ML estimates:

Task: estimate the ML-HSE result for a manganese atom occupying a magnesium lattice site in trirutile-type Ta$_{2}$MgO$_{6}$ (remark: further charges may be stable).
Answer: E(0/−) - E$_{VBM}$ 4.33 eV